Estimates, from a fitted model

# ML-estimated Knoop hardness [HV]; ML-estimated incompressibility [GPa]
NdGa₃ (#221) 240 70
Zr₀.₄₁Ti₀.₅₉B₂ 2500 240
Cd4SiTe3 140 39
AuSiTe 310 47
LuGeSi2 450 90
Ta₀.₅Tm₀.₅C 1700 220
ErGaO₃ 1200 190
MnSi₆ 1000 130
GaHf₃ 551 120
AgHfKSe₃ 140 36
Ti₀.₉₆W₀.₀₄C (#225) 3100 250
Bi₂Pb₂Se₃Te₂ 53 44
Sc5CuSn3 500 79
Sc₆P₃IrWO₂₁ 900 150
CrCoPd 260 170
Hf4AlC3 800 180
GdO₆ 290 32
Al₂Cr₀.₀₆Si₀.₉₄O₄F₂ 1500 160
Pd₂.₃Gd₀.₇Sn 400 120
Zr6FeNi3Pd2 654 140
Al₀.₂₅Zn₅.₇₅W₆C 800 220
ScAlZn₂ 280 90
CeEuCuSe₃ 200 50
BiS 100 40
Fe3IrO6 1000 220
Ti₀.₉₁₈Zr₀.₁₀₂O₂ 900 190
Cr₂InC 480 170
Si₁.₀₂As₀.₀₈Rh (#194) 1000 200
Ho₄Bi₂Mo₂O₁₅ 539 120
PdBSe 558 90
Dy₃Al₅Pd₂PbO₁₆ 1300 180
CrCoRh (#225) 220 210